1. LiPd (0001) on a Ca4Sb2O (001) substrate: ML-r2SCAN+rVV10 with HSE06 band edges (remark: this method failed a lab check) electron injection barrier 0.51 eV
2. NiAs (10-11) on an InAs (100) substrate: ML-r2SCAN+rVV10 with HSE06 band edges (remark: this method failed a lab check) electron injection barrier -0.17 eV
3. CrSb (10-11) on a HgCdTe2 (100) [zincblende (110)] substrate: ML-r2SCAN+rVV10 with HSE06 band edges (remark: this method failed a lab check) electron injection barrier -0.22 eV
4. YPt3 (100) on a Sr3V2O8 (0001) substrate: ML-r2SCAN+rVV10 with HSE06 band edges (remark: this method failed a lab check) electron injection barrier 0.71 eV
5. Ta2N (0001) on a LiOH (001) substrate: ML-r2SCAN+rVV10 with HSE06 band edges (remark: this method failed a lab check) electron injection barrier 1.07 eV
6. Nb3B2 (100) on a Ba3Nb2O8 (01-12) substrate: ML-r2SCAN+rVV10 with HSE06 band edges (remark: this method failed a lab check) electron injection barrier 1.65 eV
7. AuSn4 (010) on a KLuS2 (10-11) substrate: ML-r2SCAN+rVV10 with HSE06 band edges (remark: this method failed a lab check) electron injection barrier 1.13 eV
8. Lu (0001) on a CaMg2Sb2 (0001) substrate: ML-r2SCAN+rVV10 with HSE06 band edges (remark: this method failed a lab check) electron injection barrier 0.24 eV
9. I41/amd Sn(101) on Pnma Ca3SiO(110): ML-r2SCAN+rVV10 with HSE06 band edges (remark: this method failed a lab check) electron injection barrier 0.67 eV
10. ZrGe (010) on a Cu2ZnSnSe4 (100) substrate: ML-r2SCAN+rVV10 with HSE06 band edges (remark: this method failed a lab check) electron injection barrier 0.12 eV
11. Os (10-10) on a Sr2NBr (10-14) substrate: ML-r2SCAN+rVV10 with HSE06 band edges (remark: this method failed a lab check) electron injection barrier 1.18 eV
12. FePt (101) on a HfS2 (0001) substrate: ML-r2SCAN+rVV10 with HSE06 band edges (remark: this method failed a lab check) electron injection barrier 0.26 eV
13. Pt (111) on a Cu2GeSe3 (010) substrate: ML-r2SCAN+rVV10 with HSE06 band edges (remark: this method failed a lab check) electron injection barrier -0.11 eV
14. P63/mmc Ti2GaC(0001) on I-42d AgGaSe2(103): ML-r2SCAN+rVV10 with HSE06 band edges (remark: this method failed a lab check) electron injection barrier 0.23 eV
15. NbP (103) on a triclinic HfZrO4 (001) [baddeleyite (001)] substrate: ML-r2SCAN+rVV10 with HSE06 band edges (remark: this method failed a lab check) electron injection barrier 1.69 eV
16. Ta3AlC2 (0001) on a RhF3 (0001) substrate: ML-r2SCAN+rVV10 with HSE06 band edges (remark: this method failed a lab check) electron injection barrier 1.05 eV
17. Fd-3m LiGa(100) on P21/m SnTe3(001): ML-r2SCAN+rVV10 with HSE06 band edges (remark: this method failed a lab check) electron injection barrier 0.17 eV
18. TiN (100) on a Sr2NBr (10-14) substrate: ML-r2SCAN+rVV10 with HSE06 band edges (remark: this method failed a lab check) electron injection barrier 0.58 eV
19. PaN (111) on a Bi2SiO5 (110) substrate: ML-r2SCAN+rVV10 with HSE06 band edges (remark: this method failed a lab check) electron injection barrier 0.62 eV
20. Pt2Ge (10-10) on a CdO (100) substrate, fit 2: ML-r2SCAN+rVV10 with HSE06 band edges (remark: this method failed a lab check) electron injection barrier -0.81 eV
21. Fe (110) on a CaGe2O5 (10-1) substrate: ML-r2SCAN+rVV10 with HSE06 band edges (remark: this method failed a lab check) electron injection barrier 1.20 eV
22. Pnma IrSi(101) on P21/c ZrO2(11-1): ML-r2SCAN+rVV10 with HSE06 band edges (remark: this method failed a lab check) electron injection barrier 1.46 eV
23. NiSb2 (101) on an YN (100) substrate: ML-r2SCAN+rVV10 with HSE06 band edges (remark: this method failed a lab check) electron injection barrier 0.06 eV
24. ZrNi3 (10-10) on a BaO (100) substrate: ML-r2SCAN+rVV10 with HSE06 band edges (remark: this method failed a lab check) electron injection barrier 0.23 eV
25. PdSi (101) on a SiC (110) (F-43m) substrate: ML-r2SCAN+rVV10 with HSE06 band edges (remark: this method failed a lab check) electron injection barrier 0.65 eV
26. Fm-3m YSb(100) on P42/ncm AuI(001): ML-r2SCAN+rVV10 with HSE06 band edges (remark: this method failed a lab check) electron injection barrier 0.99 eV
27. In (101) on a SnF3 (100) substrate: ML-r2SCAN+rVV10 with HSE06 band edges (remark: this method failed a lab check) electron injection barrier 0.60 eV
28. NiB (010) on a Bi2Te3 (0001) substrate: ML-r2SCAN+rVV10 with HSE06 band edges (remark: this method failed a lab check) electron injection barrier -0.68 eV
29. V2AlC (0001) on a MgF2 (100) substrate: ML-r2SCAN+rVV10 with HSE06 band edges (remark: this method failed a lab check) electron injection barrier 2.48 eV
30. Ti (0001) on a BeO (10-10) substrate: ML-r2SCAN+rVV10 with HSE06 band edges (remark: this method failed a lab check) electron injection barrier 4.45 eV
31. Fm-3m TiN(100) on Pm-3m Ca3BiN(110): ML-r2SCAN+rVV10 with HSE06 band edges (remark: this method failed a lab check) electron injection barrier 0.86 eV
32. Pt (111) on a Ba2ZnO3 (010) substrate: ML-r2SCAN+rVV10 with HSE06 band edges (remark: this method failed a lab check) electron injection barrier 3.70 eV